These calculated values have been blurred a little, so none is exact

La at a Hf site beside C substituting for O in HfZrO4 [Pc] (an ordered alloy) was studied in approximate HSE06, where its transition level above valence band (-1/-3) equals 3.86 eV.
The nearest-neighbour configuration of the Zn_Al substitutional defect and Hf occupying one Al site in α-Al2O3 was studied in approximate HSE06, where its complex binding energy with E_F at the valence band's top equals -0.28 eV.
A nearest-neighbor pair of Sn in place of one Hf atom and a Nb atom occupying a Hf site in monoclinic HfO2 [P21/c] was studied in approximate HSE06, where its binding energy for all-neutral constituents equals 0.36 eV.